# Predictions of a model fitted to DFT for possibly hypothetical materials (not first-principles results)

When SrLa2CrO6 [P-1] is calculated with ML-r2SCAN+U and HSE06, the vibrational part of the static dielectric constant is 24.
When Mn2HfV2O6 [Pnma, #62] is calculated with ML-r2SCAN+U and HSE06, the vibrational part of the static dielectric constant is 10.
When Sr3NiO6 [Cmc21, #36] is calculated with ML-r2SCAN and HSE06, the vibrational part of the static dielectric constant is 7.
We ran ML-r²SCAN on ordered Al0.5Ga0.5P [P-4m2, #115] and found that its vibrational part of the static dielectric constant is 2.2.
We ran ML-r²SCAN on K2C3O3N3H [Cmcm, #63] and found that its vibrational part of the static dielectric constant is 3.4.
When Ba2Ca3Mg2SbP5 [C2, #5] is calculated with ML-r2SCAN and r2SCAN+rVV10, the vibrational part of the static dielectric constant is 9.
When Mn2SiSe3 [Cmc21, #36] is calculated with ML-r²SCAN, the vibrational part of the static dielectric constant is 3.2.
We ran ML-r²SCAN on AgCrTeO6 [Cc, #9] and found that its vibrational part of the static dielectric constant is 7.
We ran ML-r²SCAN on Na3Al3Sb4 [I-43d] and found that its vibrational part of the static dielectric constant is 8.
We ran ML-r²SCAN on AgBaBS3 [P21/c] and found that its vibrational part of the static dielectric constant is 7.
We ran ML-r²SCAN on LiGdO2 [I41/amd] and found that its vibrational part of the static dielectric constant is 21.
We ran ML-r²SCAN on CaSnTe2 [Pnma] and found that its vibrational part of the static dielectric constant is 22.